Rough figures, taken from calculations and perturbed at random

At the approximate r2SCAN level, migration of interstitial Sn in YOF in R-3m (rhombohedral, charge +4) (remark: The r2SCAN search in the smaller supercell gave a path whose top lies 0.7 eV above this path's highest saddle in that same cell; In r2SCAN a form with the displaced host atom further from the guest, or the host further rearranged, lies up to 0.1 eV below the lowest compact form; In r2SCAN the search met a form with two or more host atoms on other elements' sites, 3.7 eV under the path's top; The r2SCAN search in 96 sites also met a path whose top is at only about 2.3 eV; The lowest form's or the saddle's largest moves, in the smaller cell and then in HSE06, add up to over 0.8 Å, so HSE06's value is less sure) shows a migration energy (within the (0 0 1) plane) of 2.46 eV.
According to approximate HSE06, the nearest-neighbour pair of substitutional Mg on the Ga site and the V_Ga defect in zinc-blende GaAs in F-43m (remark: Mg_Ga–v_Ga(0) can rearrange into a lower defect; the host may rearrange around Mg_Ga–v_Ga(0); Mg_Ga–v_Ga can rearrange into a lower defect; v_Ga can rearrange into a lower defect) has a binding energy (positive if they attract) (Fermi level at the valence band's top) of 0.86 eV.
According to approximate HSE06, a single Si atom replacing Al as a nearest neighbour of Si at a site normally held by Al in wurtzite AlN (remark: at or just beyond a band edge in HSE06) has a transition level above valence band (0/-2) of 5.57 eV.
At the approximate HSE06 level, an In_Hf substitution beside a F_O substitution in monoclinic HfO2 in P21/c (remark: the host may rearrange around In_Hf(+1)) shows a binding energy when E_F lies at the host's own trapped hole's level of -0.38 eV.
According to approximate HSE06, Ga on Zr's site next to Ta on Zr's site in baddeleyite (ZrO2) (remark: some electrons of Ga_Zr–Ta_Zr(-3) may be the host's own) has a binding energy (positive if they attract) (Fermi level at the conduction band's bottom) of -0.16 eV.
At the approximate r2SCAN level, magnesium migration by the vacancy mechanism in Al2O3 in R-3c (corundum, on Al's site, paired with a vacancy of Al, charge -4) (remark: 1 of the search's elastic bands or relaxations gave no result, which could hide a lower path; The guest and the vacancy have formal charges of one sign, so they may repel, and be kept together only by the definition) shows a migration barrier (within the (0 0 1) plane) of 2.17 eV.
According to approximate HSE06, Al on Si's site next to interstitial H in 4H-SiC has a complex binding energy for total charge 0 of 1.3 eV.
According to approximate HSE06, a C atom occupying a Si site next to a Na_i interstitial in silicon has a binding energy (positive if they attract) (Fermi level at mid-gap) of -0.43 eV.
According to approximate r2SCAN, vacancy-mediated Sn_Co (V_Co partner) in Co (hcp) has a migration barrier (in all three dimensions) of 1.12 eV.
According to approximate r2SCAN, Ti on interstitial sites, q = +2 in La2O3 (hexagonal, unpaired electrons: 2) (remark: The lowest form's or the saddle's largest moves, in the smaller cell and then in HSE06, add up to over 0.8 Å, so HSE06's value is less sure) has a long-range migration barrier (within the (0 0 1) plane) of 1.43 eV.
At the approximate r2SCAN level, interstitial Cu atoms carrying total charge +2 in GeO2 in P3121 (α-quartz, unpaired electrons: 1) shows an activation energy for migration (along [0 0 1]) of 0.17 eV.
According to approximate HSE06, C on Si's site next to P on Ge's site in SiGe, ordered as zinc blende (the real alloy is random) (remark: C_Si–P_Ge(+1) can rearrange into a lower defect; C_Si(0) can rearrange into a lower defect) has a binding energy (positive if they attract) (Fermi level at mid-gap) of -0.36 eV.
At the approximate HSE06 level, one Mg atom in place of a host B atom immediately neighbouring Al substituting for B in h-BN in P63/mmc (remark: Al_B–Mg_B(0) has rearranged away from the named sites) shows a binding energy, neutral complex from neutral partners of 0.17 eV.
At the approximate HSE06 level, the Si vacancy beside the N vacancy in β-Si3N4 (remark: v_N–v_Si(-4) may not be converged; at or just beyond a band edge in HSE06) shows a position of the -3/-4 level above the VBM of 5.59 eV.
At the approximate HSE06 level, the N_S-Ta_W pair in bulk 2H-WS2 shows a binding energy (attraction positive) for N_S(0) + Ta_W(-1) → N_S–Ta_W(-1) of -0.28 eV.
At the approximate HSE06 level, Cu in place of one Zn atom paired with a Li interstitial in zincite (ZnO) shows a Fermi-level-dependent binding energy at mid-gap of -0.06 eV.
At the approximate r2SCAN level, P(i) in the -1 charge state in orthorhombic Si2N2O shows an activation energy for migration (along [0 0 1]) of 1.67 eV.
According to approximate HSE06, F on O's site next to a vacancy of O in cubic Sc2O3 has a E(+2/+1) − E_VBM of 4.08 eV.
According to approximate HSE06, the nearest-neighbour configuration of an extra F atom between lattice sites and one O atom in place of a host N atom in wurtzite GaN (remark: O_N–F_i(+2) can rearrange into a lower defect; F_i can rearrange into a lower defect) has a binding energy of the +2 complex of -0.09 eV.
At the approximate HSE06 level, the 1NN complex of one Si atom in place of a host Y atom with the O_i defect in bixbyite Y2O3 (remark: the host may rearrange around Si_Y–O_i(+3)) shows a binding energy of the +3 complex of 0.79 eV.
According to approximate HSE06, the Be_Ga-S_O pair in beta-Ga2O3 in C2/m has a binding energy (positive if they attract) (Be_Ga(-1) + S_O(0) → Be_Ga–S_O(-1)) of 0.46 eV.
According to approximate HSE06, the Hf-on-In substitution directly beside W substituting for In in InGaZnO4 in P2/m (an ordered alloy) has a complex binding energy, Hf_In(+1) + W_In(+1) → Hf_In–W_In(+2) of -0.3 eV.
According to approximate r2SCAN, vacancy-mediated Co_Rh (V_Rh partner) in fcc Rh has a migration barrier (in all three dimensions) of 1.32 eV.
At the approximate HSE06 level, an extra, interstitial H atom beside As at a B site in zinc-blende BAs shows an association energy for As_B(+1) + H_i(0) → As_B–H_i(+1) of 1.64 eV.